Estimates for ideal, clean interfaces

At the ML-r2SCAN+rVV10 level, P213 RuSi(100) on P42/mnm SnO2(100) shows an ideal work of separation of 1.98 J/m2.
According to ML-r2SCAN+rVV10, Pd₃Sn(110) (Pm-3m) with a Ni₃B(010) (Pnma) overlayer has an ideal work of separation of 3.51 J/m2.
At the ML-r2SCAN+rVV10 level, P42/mnm ZnF2(110) on Fm-3m CeO2(110) shows an ideal work of separation of 0.79 J/m2.
At the ML-r2SCAN+rVV10 level, P63/mmc Er(10-11) on R-3m KTbS2(0001) (remark: this method failed a lab check: work of separation) shows an ideal work of separation of 0.29 J/m2.
According to ML-r2SCAN+rVV10, Pmmn Ag3Sn(100) on I41md NbAs(101) has an ideal work of separation of 1.93 J/m2.
According to ML-r2SCAN+rVV10, CuInO₂(01-12) (R-3m) with a TiS₂(0001) (P-3m1) overlayer has an ideal work of separation of 0.72 J/m2.
At the ML-r2SCAN+rVV10 level, AuSn₄(001) (Ccce) with a Bi₄Se₃(0001) (R-3m) overlayer shows an ideal work of separation of 0.49 J/m2.
According to ML-r2SCAN+rVV10, P4/mmm CuAu(001) on R-3c GaF3(11-20) (remark: this method failed a lab check: work of separation) has an ideal work of separation of 0.95 J/m2.
At the ML-r2SCAN+rVV10 level, KMgF₃(100) (Pm-3m) with a NbAs(001) (I4₁md) overlayer (remark: this method failed a lab check: work of separation) shows an ideal work of separation of 0.68 J/m2.
According to ML-r2SCAN+rVV10, NaCl(100) (Fm-3m) with an YMg(111) (Pm-3m) overlayer (remark: this method failed a lab check: work of separation) has an ideal work of separation of 0.44 J/m2.
According to ML-r2SCAN+rVV10, a film of Au(001) on Mg-terminated MgB₂(0001) (aluminium diboride type) (remark: this method has passed no lab check, and failed one on pairs that react) has an ideal work of separation of 3.12 J/m2.
According to ML-r2SCAN+rVV10, BaPbO₃(100) (Imma) with a Ni(111) (Fm-3m) overlayer (remark: this method failed a lab check: work of separation) has an ideal work of separation of 2.89 J/m2.